# Values estimated by a neural network for possibly hypothetical materials (not first-principles results)

- AlN₂O₆F (Pmn2₁): ML-r2SCAN+rVV10 (remark: without LO-TO splitting) top optical phonon 1692 cm-1
- Al₂₀Cr₂Y (Fd-3m): ML-r2SCAN meta-GGA predicted band gap 0.00 eV
- cubic SrZrO₃(110)/Se(10-10) interface: ML-r2SCAN+rVV10 with HSE06 band edges valence offset (film less substrate) -1.64 eV
- amorphous B oxide: ML-r2SCAN+rVV10 (remark: a learned potential made the glass) formation energy -2.56 eV/atom